Surrogate-model predictions (not simulated directly)

Within ML-r2SCAN, K2Zr4O3N3 (No. 164) is found to have a heat of formation of -2.3 eV/atom.
Ge3O3N2 (No. 63) was studied in ML-HSE06, where its heat of formation equals -0.9 eV/atom.
Within ML-r2SCAN, the Zr-Ru-Zn compound Zr4RuZn (No. 123) is found to have a heat of formation of -0.3 eV/atom.
Within ML-r2SCAN, GaFe2Co4NiN (F-43m) is found to have a heat of formation of -0.1 eV/atom.